Machine-learning estimates, not calculations

Q: What does ML-estimated r2SCAN+rVV10 give for I4/mcm Ta2Ni(101) on I4/mcm CuAl2(110)?
A: The ideal work of separation (W_sep) is 4.1 J/m2.